Estimates, from a fitted model

Columns: ML-estimated static relative permittivity; ML-estimated fundamental band gap [electron-volts]; ML-estimated average atomic volume [Å³ per atom]; ML-estimated thermal conductivity [W/mK]; ML-estimated highest phonon frequency [cm⁻¹]
MnV₂O₇ 11.2, 1.58, 13.73, 3.8, 953
Mg₄B₆O₁₃ 6.5, 7.88, 8.93, 14, 1237
Nb₂BaW₂Se₂O₁₄ 26.0, 3.09, 14.93, 1.5, 997
CaNb₄O₁₁ 40.7, 3.71, 12.76, 2.5, 895
PbTi₀.₄Hf₀.₆O₃ 277, 3.62, 13.58, 1.6, 763
Tb₄Si(SO)₄ 15.4, 2.87, 16.90, 2.0, 737
BeAlGeO₄(OH) 7.1, 6.38, 9.14, 6.5, 1773
monoclinic Zr₂MgCuS₆ (space group P2₁/c) 18.6, 1.37, 20.1, 1.5, 391